# Machine-learning estimates for known or invented materials (not first-principles results)

When BaLaNb2O3N3 [P1, no. 1] is calculated with ML-HSE06 (remark: without LO-TO splitting), the highest optical phonon frequency at Γ is 952 1/cm. When Ti3Mn3Fe2O10F6 [R3, no. 146] is calculated with ML-r2SCAN+U and HSE06, the ε(0) is 19.1. We ran ML-r²SCAN on AgZrNS [R-3m, no. 166] and found that its bulk modulus B is 123 GPa. When MgSn2S5 [Pmmn] is calculated with ML-r2SCAN+rVV10, the hole eff. mass is 1.22 mₑ. We ran ML-r²SCAN on La2Au4PtSn3 [I4mm, no. 107] and found that its heat of formation is -0.71 eV per atom. When Zr2SnIr [Cmcm, no. 63] is calculated with ML-r²SCAN, the estimated band gap Eg is 0.00 eV. When amorphous Mg59La36Ge5 oxide is calculated with ML-r²SCAN (remark: a learned potential made the glass), the energy of formation per atom is -3.03 eV per atom. We ran ML-r²SCAN on Fe59B27Zr14 amorphous alloy (remark: a learned potential made the glass; the modulus is about 15% above a fully relaxed glass's) and found that its Young's modulus E is 166 GPa.